a-Sn0.54Se0.46 / ML-r2SCAN with HSE06's shift (remark: a learned potential made the glass; this method failed a lab check) / predicted band gap energy by the Tauc method: 0.6 eV
K3DySb2O8 (space group #164) / ML-DFT-HSE06 / ΔHf: -2.0 eV per atom
GaSb0.625As0.375/InP heterojunction, pseudomorphic on In0.375Al0.625As(001) / ML-HSE06 + SOC (remark: this method failed a lab check) / valence band offset of the first layer with respect to the second layer: 1.0 eV
AlPt6Ni (space group #69) / ML-DFT-r2SCAN / predicted bandgap: 0.0 eV